Estimated by a model fitted to DFT

We ran ML-estimated DFT-HSE06 on the (V_O–K_i) defect complex in ferroelectric orthorhombic HfO2 (remark: shallow levels aren't counted) and found that its charge-state transition level (3+/1+) referenced to the VBM is 3.56 eV.